crystal  method  result
Al0.125Ga0.875As/In0.3125Ga0.6875As0.1875P0.8125 on GaAs(001)  ML-HSE06 + spin-orbit coupling  predicted band gap of In₀.₃₁₂₅Ga₀.₆₈₇₅As₀.₁₈₇₅P₀.₈₁₂₅ 1.80 eV
In₀.₁₂₅Ga₀.₈₇₅As₀.₈₁₂₅P₀.₁₈₇₅/AlₓGa₁₋ₓSb (x = 0.8125), coherently strained to (110)-oriented InAs₀.₈₁₂₅P₀.₁₈₇₅  ML-HSE06 + spin-orbit coupling  predicted band gap of Al₀.₈₁₂₅Ga₀.₁₈₇₅Sb 1.15 eV
InₓAl₁₋ₓAs (x = 0.5625)/ZnₓMg₁₋ₓSe (x = 0.3125), coherently strained to (001)-oriented GaSb  ML-HSE06 + spin-orbit coupling  predicted band gap of Zn₀.₃₁₂₅Mg₀.₆₈₇₅Se 2.58 eV
InP/In₀.₂₅Al₀.₅₆₂₅Ga₀.₁₈₇₅As, coherently strained to (001)-oriented GaAs  ML-HSE06 + spin-orbit coupling  predicted band gap of In₀.₂₅Al₀.₅₆₂₅Ga₀.₁₈₇₅As 1.78 eV
ZnₓCd₁₋ₓTe (x = 0.1875)/CdₓMg₁₋ₓTe (x = 0.6875), coherently strained to (001)-oriented CdTe  ML-HSE06 + spin-orbit coupling  predicted band gap of Cd₀.₆₈₇₅Mg₀.₃₁₂₅Te 1.74 eV
InₓGa₁₋ₓSb (x = 0.0625)/In₀.₅Al₀.₁₂₅Ga₀.₃₇₅Sb, coherently strained to (110)-oriented In₀.₃₇₅Al₀.₆₂₅Sb  ML-HSE06 + spin-orbit coupling  predicted band gap of In₀.₅Al₀.₁₂₅Ga₀.₃₇₅Sb 0.412 eV
InₓAl₁₋ₓSb (x = 0.25)/AlₓGa₁₋ₓAs (x = 0.75), coherently strained to (001)-oriented InP  ML-HSE06 + spin-orbit coupling  predicted band gap of Al₀.₇₅Ga₀.₂₅As 1.57 eV
GaAs0.125Sb0.875/Al0.4375Ga0.5625As0.0625Sb0.9375 on InP(001)  ML-HSE06 + spin-orbit coupling  predicted band gap of Al₀.₄₃₇₅Ga₀.₅₆₂₅As₀.₀₆₂₅Sb₀.₉₃₇₅ 0.97 eV
AlAs₁₋ₓSbₓ (x = 0.6875)/Al₀.₇₅Ga₀.₂₅As₀.₀₆₂₅Sb₀.₉₃₇₅, coherently strained to (001)-oriented InP  ML-HSE06 + spin-orbit coupling  predicted band gap of Al₀.₇₅Ga₀.₂₅As₀.₀₆₂₅Sb₀.₉₃₇₅ 1.06 eV
InAs₁₋ₓPₓ (x = 0.625)/Hg₀.₀₆₂₅Zn₀.₁₂₅Cd₀.₈₁₂₅Se, coherently strained to (110)-oriented In₀.₁₂₅Ga₀.₈₇₅Sb  ML-HSE06 + spin-orbit coupling  predicted band gap of Hg₀.₀₆₂₅Zn₀.₁₂₅Cd₀.₈₁₂₅Se 1.18 eV
InₓGa₁₋ₓP (x = 0.0625)/InₓAl₁₋ₓP (x = 0.0625), coherently strained to (001)-oriented GaAs  ML-HSE06 + spin-orbit coupling  predicted band gap of In₀.₀₆₂₅Al₀.₉₃₇₅P 1.91 eV
Al₀.₆₂₅Ga₀.₃₇₅As₀.₂₅P₀.₇₅/InₓGa₁₋ₓAs (x = 0.0625), coherently strained to (001)-oriented GaAs  ML-HSE06 + spin-orbit coupling  predicted band gap of In₀.₀₆₂₅Ga₀.₉₃₇₅As 1.19 eV
AlAs₁₋ₓPₓ (x = 0.75)/GaAs₁₋ₓPₓ (x = 0.3125), coherently strained to (001)-oriented GaAs₀.₉₃₇₅P₀.₀₆₂₅  ML-HSE06 + spin-orbit coupling  predicted band gap of GaAs₀.₆₈₇₅P₀.₃₁₂₅ 1.60 eV
InₓGa₁₋ₓP (x = 0.3125)/In₀.₀₆₂₅Al₀.₉₃₇₅As₀.₉₃₇₅P₀.₀₆₂₅, coherently strained to (110)-oriented GaAs  ML-HSE06 + spin-orbit coupling  predicted band gap of In₀.₀₆₂₅Al₀.₉₃₇₅As₀.₉₃₇₅P₀.₀₆₂₅ 1.92 eV
InₓGa₁₋ₓAs (x = 0.4375)/In₀.₈₁₂₅Al₀.₁₈₇₅As₀.₈₁₂₅P₀.₁₈₇₅, coherently strained to (001)-oriented GaP₀.₀₆₂₅Sb₀.₉₃₇₅  ML-HSE06 + spin-orbit coupling  predicted band gap of In₀.₈₁₂₅Al₀.₁₈₇₅As₀.₈₁₂₅P₀.₁₈₇₅ 0.74 eV
Si0.0625Ge0.90625Sn0.03125/Si0.65625Ge0.34375 on InP(001)  ML-HSE06 + spin-orbit coupling  predicted band gap of Si₀.₆₅₆₂₅Ge₀.₃₄₃₇₅ 0.421 eV